Surrogate-model predictions

Calculations on the rhodium silicide (110) [P2_13]/boron arsenate (100) [I-4] interface with surrogate r2SCAN+rVV10 (remark: this method failed a lab check: work of separation) yield an ideal work of separation of 1.15 J m-2.
Calculations on Pm-3m ScPd3(111) on P63/mmc AlTi4N3(0001) with surrogate r2SCAN+rVV10 yield an ideal work of separation of 4.42 J m-2.
With surrogate r2SCAN+rVV10, we obtain for Pm-3m LaPd3(110) on Pm-3m LaPb3(110) an ideal work of separation of 2.31 J m-2.
Calculations on the Mo3Ge (100) [Pm-3n]/platinum manganese (110) [P4/mmm] interface with surrogate r2SCAN+rVV10 yield an ideal work of separation of 3.67 J m-2.
Calculations on P-3m1 Mg3Nb6O11(0001) on P63/mmc K3Sb(10-10) with surrogate r2SCAN+rVV10 yield an ideal work of separation of 1.09 J m-2.
Calculations on the carbon (100) [Fd-3m]/XeIF7 (001) [I4/m] interface with surrogate r2SCAN+rVV10 yield an ideal work of separation of 0.91 J m-2.
Calculations on Cmce KO(110) on P21/c Ca3WO6(10-1) with surrogate r2SCAN+rVV10 yield an ideal work of separation of 0.77 J m-2.
With surrogate r2SCAN+rVV10, we obtain for the titanium disulfide (0001) [P-3m1]/boron subarsenide (0001) [R-3m] interface an ideal work of separation of 2.24 J m-2.
Calculations on the molybdenum dioxide (100) [P4_2/mnm]/potassium peroxide (111) [Cmce] interface with surrogate r2SCAN+rVV10 (remark: this method failed a lab check: work of separation) yield an ideal work of separation of 0.7 J m-2.
With surrogate r2SCAN+rVV10, we obtain for P42/mnm V8N(100) on P4/mmm MnPd(001) an ideal work of separation of 4.56 J m-2.
With surrogate r2SCAN+rVV10, we obtain for the nickel nitride (0001) [P6_322]/titanium disilicide (001) [Fddd] interface an ideal work of separation of 4.93 J m-2.
Calculations on the neodymium monotelluride (100) [Fm-3m]/silver subfluoride (01-11) [P-3m1] interface with surrogate r2SCAN+rVV10 yield an ideal work of separation of 1.66 J m-2.
Calculations on the niobium tetratelluride (110) [P4/mcc]/NbIr (100) [P4/mmm] interface with surrogate r2SCAN+rVV10 yield an ideal work of separation of 2.46 J m-2.
Calculations on the YbIn (110) [Pm-3m]/Na2PtO2 (010) [Immm] interface with surrogate r2SCAN+rVV10 (remark: this method failed a lab check: work of separation) yield an ideal work of separation of 1.34 J m-2.
Calculations on the PaIr3 (110) [Pm-3m]/Mo3Al2C (110) [P4_132] interface with surrogate r2SCAN+rVV10 yield an ideal work of separation of 5.31 J m-2.
Calculations on the platinum(II) sulfide (112) [P4_2/mmc]/carbon (100) [Fd-3m] interface with surrogate r2SCAN+rVV10 yield an ideal work of separation of 2.23 J m-2.
Calculations on Pna21 ZnSiN2(010) on Pnna GeAsSe(001) with surrogate r2SCAN+rVV10 yield an ideal work of separation of 0.6 J m-2.
With surrogate r2SCAN+rVV10, we obtain for the nickel monoaluminide (111) [Pm-3m]/Ba2ZrO4 (001) [I4/mmm] interface (remark: this method failed a lab check: work of separation) an ideal work of separation of 1.11 J m-2.
Calculations on the Bi2Al4O9 (100) [Pbam]/silver selenate (011) [Fddd] interface with surrogate r2SCAN+rVV10 yield an ideal work of separation of 0.81 J m-2.
Calculations on the niobium monoboride (010) [Cmcm]/gallium arsenide (110) [F-43m] interface with surrogate r2SCAN+rVV10 (remark: this method failed a lab check: work of separation) yield an ideal work of separation of 2.86 J m-2.
Calculations on the CaTi2O4 (001) [Cmcm]/ruthenium monosilicide (100) [P2_13] interface with surrogate r2SCAN+rVV10 (remark: this method failed a lab check: work of separation) yield an ideal work of separation of 2.09 J m-2.
Calculations on the interface between indium (101) and B-terminated niobium diboride (0001) (aluminium diboride structure) with surrogate r2SCAN+rVV10 (remark: this method has passed no lab check, and failed one on pairs that react) yield an ideal work of separation of 1.79 J m-2.
Calculations on I41/amd YSi2(001) on Pm-3m Pd3Sn(111) with surrogate r2SCAN+rVV10 yield an ideal work of separation of 2.77 J m-2.
With surrogate r2SCAN+rVV10, we obtain for the hafnium diboride (0001) [P6/mmm]/Y3Ge5 (010) [Fdd2] interface an ideal work of separation of 3.33 J m-2.